## orthorhombic IrAmO3 (space group Pnma), (101) facet, from the bulk band edges
ML-r²SCAN results
IP: 3.66 eV

## RaBa(O2)2 (space group Pnma), (101) surface, from the bulk band edges
ML-r²SCAN results
IP: 3.56 eV

## monoclinic BiCu3Al6Sb2O18 (space group Cc), (010) facet, from the bulk band edges
ML-HSE06 results
IP: 6.78 eV

## orthorhombic SnScO3 (space group Pnma), (100) facet, from the bulk band edges
ML-r²SCAN+rVV10 results
IP: 5.23 eV

## monoclinic V2SrO6 (space group C2/m), (20-1) facet, from the bulk band edges
ML-HSE06 results
IP: 9.75 eV

## trigonal Al2Mg2Se5 (space group P-3m1), (0001) facet, from the bulk band edges
ML-r²SCAN+rVV10 results
IP: 5.09 eV

## tetragonal CuCaO2 (space group P-42_1m), (110) facet, from the bulk band edges
ML-HSE06 results
IP: 5.37 eV

## Li3AlTe3 (space group Cmc21), (310) surface, from the bulk band edges
ML-HSE06 results
IP: 5.86 eV

## rhombohedral CaTl2S2 (space group R-3m), (10-14) facet, from the bulk band edges
ML-r²SCAN+rVV10 results
IP: 4.04 eV

## orthorhombic URb2TeO7 (space group Ama2), (110) facet, from the bulk band edges
ML-HSE06 results
IP: 6.84 eV

## rhombohedral Rh2O3 (space group R-3c), (01-12) facet, from the bulk band edges
ML-r²SCAN results
IP: 5.35 eV

## monoclinic CaBa2Si2O7 (space group C2/c), (11-1) facet, from the bulk band edges
ML-r²SCAN results
IP: 5.59 eV